# Neural-network predictions for known or invented materials (not first-principles results)

1. Ta2Co/ZnO(0001) interface: ML-DFT-r2SCAN specific interfacial energy -1.97 J/m^2